Properties predicted by machine learning for materials that may not exist.

Compound & Space group & Theory & Remark & Result \\
\hline
Sc4FeAgGe8Rh6 & I4mm & ML-r²SCAN & - & intraband plasma frequency 2.5 eV \\
Cu3Mo/a-HfO2 interface & - & ML-r²SCAN & a learned potential made the glass & unrelaxed W_ad 1.4 J/m² \\
H16O4S30 & P-1 & ML-r²SCAN+rVV10 & - & electron band mass 3 m_0 \\
Ag3GdSe3 & R-3 & ML-r²SCAN & - & shear modulus G 19 GPa \\